Surrogate-model predictions

According to ML-predicted r2SCAN+rVV10, RbH (110) covered by Ta2AlC (0001) (remark: this method failed a lab check: work of separation) has a work of separation of 0.57 J/m².
At the ML-predicted r2SCAN+rVV10 level, BaBiO3 (111) covered by CuAl (11-2) (remark: this method failed a lab check: work of separation) shows a work of separation of 2.84 J/m².
At the ML-predicted r2SCAN+rVV10 level, MoP (10-10) covered by Ti3AlN (100) shows a work of separation of 3.21 J/m².
According to ML-predicted r2SCAN+rVV10, AgMg(110) on B-ended ReB2(0001) (rhenium diboride structure) (remark: this method has passed no lab check, and failed one on pairs that react) has a work of separation of 1.8 J/m².
At the ML-predicted r2SCAN+rVV10 level, P4/mbm Nb3B2(100) on P63/mmc Os(10-10) shows a work of separation of 5.75 J/m².
According to ML-predicted r2SCAN+rVV10, GaF3 (01-12) covered by TiSb2 (112) (remark: this method failed a lab check: work of separation) has a work of separation of 0.85 J/m².
According to ML-predicted r2SCAN+rVV10, NbSe2 (0001) covered by ScAl3 (110) has a work of separation of 1.64 J/m².
According to ML-predicted r2SCAN+rVV10, P63/mmc AuSn(10-10) on P42/mnm CrO2(100) has a work of separation of 1.2 J/m².
According to ML-predicted r2SCAN+rVV10, TlI (001) covered by Ti2InN (0001) (remark: this method failed a lab check: work of separation) has a work of separation of 1.44 J/m².
At the ML-predicted r2SCAN+rVV10 level, SrTiO3 (100) covered by Xe (100) shows a work of separation of 0.26 J/m².
According to ML-predicted r2SCAN+rVV10, P21/c Mg3P2O8(011) on I41/amd HfSiO4(110) has a work of separation of 1.08 J/m².
According to ML-predicted r2SCAN+rVV10, TaSb2 (001) covered by TbMg (100) has a work of separation of 2.97 J/m².